Rough figures, taken from calculations and perturbed at random

4H-SiC, F_C substitution next to Ge substituting for Si | approximate HSE06 | distance of the +1/0 level below the conduction band: 0.17 eV
ZrO2, F atom at an interstitial site, q = -1, monoclinic | approximate r2SCAN (remark: The lowest form's or the saddle's largest moves, in the smaller cell and then in HSE06, add up to over 0.8 Å, so HSE06's value is less sure) | migration energy (within the (1 0 0) plane): 1.86 eV
hafnon, HfSiO4, Pt_int [+2] | approximate HSE06 | activation energy for migration (along [0 0 1]): 1.35 eV
zinc-blende GaAs, Se_As substitution beside Mg at a Ga site | approximate HSE06 | binding energy (positive if they attract) (between neutral defects): 2.27 eV
monoclinic HfO2, Y substituting for Hf beside La in place of one Hf atom | approximate HSE06 (remark: the host may rearrange around La_Hf–Y_Hf(0)) | complex binding energy for total charge 0: 0.9 eV
Y2O3 [Ia-3], +3 state of interstitial Ga atoms, bixbyite | approximate r2SCAN | hopping barrier for long-range diffusion (in all three dimensions): 1.57 eV
orthorhombic Si2N2O, vacancy on the Si site beside substitutional O on the N sublattice | approximate HSE06 (remark: O_N–v_Si can rearrange into a lower defect; the host may rearrange around v_Si(-2); v_Si can rearrange into a lower defect) | stabilization energy of the pair in O_N(+1) + v_Si(-2) → O_N–v_Si(-1): 3.32 eV
anatase TiO2, -5 state of vacancy-assisted La on Ti sites (with V_Ti) | approximate HSE06 | kinetic barrier to long-range diffusion (along [1 0 0]): 2.35 eV